Estimates for ideal, clean interfaces

* SrGa₄O₇(001)/Ba₂PCl(101̄4) junction: ML-r2SCAN+rVV10 work per unit area to separate the interface into two free surfaces 0.98 J/m^2
* LaPb₃(110)/Co₂MnSn(100) junction: ML-r2SCAN+rVV10 work per unit area to separate the interface into two free surfaces 2.47 J/m^2
* α-W(100)/Mo₃Si(100) junction: ML-r2SCAN+rVV10 work per unit area to separate the interface into two free surfaces 5.41 J/m^2
* Nb₂GaC(0001)/ErMg(100) junction: ML-r2SCAN+rVV10 work per unit area to separate the interface into two free surfaces 3.21 J/m^2
* LaCd(100)/TbZn(100) junction: ML-r2SCAN+rVV10 work per unit area to separate the interface into two free surfaces 2.18 J/m^2
* LaMg₂(100)/RuAs₂(101) junction: ML-r2SCAN+rVV10 (remark: this method failed a lab check: work of separation) work per unit area to separate the interface into two free surfaces 2.8 J/m^2
* SmRh(111)/Sb₂Te(0001) junction: ML-r2SCAN+rVV10 work per unit area to separate the interface into two free surfaces 2.19 J/m^2
* P6/mmm Li3N(10-10) on I4/mmm Tb2O2Te(102): ML-r2SCAN+rVV10 work per unit area to separate the interface into two free surfaces 1.26 J/m^2
* P-31c Ti3O(10-10) on Pbcn Mo2C(010): ML-r2SCAN+rVV10 work per unit area to separate the interface into two free surfaces 5.98 J/m^2
* FeNi(101)/TeO₂(101) junction: ML-r2SCAN+rVV10 (remark: this method failed a lab check: work of separation) work per unit area to separate the interface into two free surfaces 1.87 J/m^2
* P42/mnm SnO2(100) on Pnma Ca3SiO(001): ML-r2SCAN+rVV10 work per unit area to separate the interface into two free surfaces 2.19 J/m^2
* ZrNi₃(101̄1)/Pa(101) junction: ML-r2SCAN+rVV10 work per unit area to separate the interface into two free surfaces 5.35 J/m^2
* RuO₂(110)/In₂Si₂O₇(010) junction: ML-r2SCAN+rVV10 (remark: this method failed a lab check: work of separation) work per unit area to separate the interface into two free surfaces 0.87 J/m^2
* R-3m Sb(0001) on P-6m2 WN(10-12): ML-r2SCAN+rVV10 work per unit area to separate the interface into two free surfaces 2.26 J/m^2
* F-43m TmNiSb(100) on I-42d CuAlTe2(001): ML-r2SCAN+rVV10 work per unit area to separate the interface into two free surfaces 1.85 J/m^2
* P-3m1 Co2AlSi2(0001) on Cmcm AgCuS(001): ML-r2SCAN+rVV10 (remark: this method failed a lab check: work of separation) work per unit area to separate the interface into two free surfaces 2.16 J/m^2
* LuRh₂(110)/Sc₃InN(100) junction: ML-r2SCAN+rVV10 work per unit area to separate the interface into two free surfaces 3.71 J/m^2
* Fm-3m Pt(110) on R-3 CaPtF6(01-12): ML-r2SCAN+rVV10 (remark: this method failed a lab check: work of separation) work per unit area to separate the interface into two free surfaces 0.8 J/m^2
* Re(0001)/ilmenite-structured ZnTiO₃(0001): ML-r2SCAN+rVV10 (remark: this method failed a lab check: a work of adhesion's change between two substrates) reversible work per unit area to separate the interface into two free surfaces 1.34 J/m^2
* cubic TaN(100)/CoB(001) junction: ML-r2SCAN+rVV10 work per unit area to separate the interface into two free surfaces 3.68 J/m^2
* TbTe(100)/Ga₃PO₇(112̄0) junction: ML-r2SCAN+rVV10 (remark: this method failed a lab check: work of separation) work per unit area to separate the interface into two free surfaces 1.99 J/m^2
* P63/mmc RhTe(10-10) on P-3m1 PtSe2(0001): ML-r2SCAN+rVV10 work per unit area to separate the interface into two free surfaces 0.36 J/m^2
* Na₂S(110)/RbHoSe₂(101̄4) junction: ML-r2SCAN+rVV10 work per unit area to separate the interface into two free surfaces 0.6 J/m^2
* Ir(111)/Na(111) junction: ML-r2SCAN+rVV10 work per unit area to separate the interface into two free surfaces 1.97 J/m^2
* LaZn₅(101̄0)/LaGa₂(0001) junction: ML-r2SCAN+rVV10 work per unit area to separate the interface into two free surfaces 2.35 J/m^2
* YIr₂(111)/cubic TaN(100) junction: ML-r2SCAN+rVV10 work per unit area to separate the interface into two free surfaces 2.63 J/m^2
* Cd(0001) on Nb2C(01−11) (anti-CdI2 structure): ML-r2SCAN+rVV10 (remark: this method has passed no lab check, and failed one on pairs that react) reversible work per unit area to separate the interface into two free surfaces 2.08 J/m^2
* RbTmO₂(101̄4)/Y₆WO₁₂(112̄0) junction: ML-r2SCAN+rVV10 work per unit area to separate the interface into two free surfaces 1.12 J/m^2
* AuSn(101̄0)/TbTe(100) junction: ML-r2SCAN+rVV10 work per unit area to separate the interface into two free surfaces 1.09 J/m^2
* Lu(0001)/Tc(101̄0) junction: ML-r2SCAN+rVV10 work per unit area to separate the interface into two free surfaces 4.12 J/m^2
* Cr₃Si(110)/IrSb₃(110) junction: ML-r2SCAN+rVV10 (remark: this method failed a lab check: work of separation) work per unit area to separate the interface into two free surfaces 4.1 J/m^2
* Ba₂NF(011̄2)/Ca₃SiO(110) junction: ML-r2SCAN+rVV10 work per unit area to separate the interface into two free surfaces 1.13 J/m^2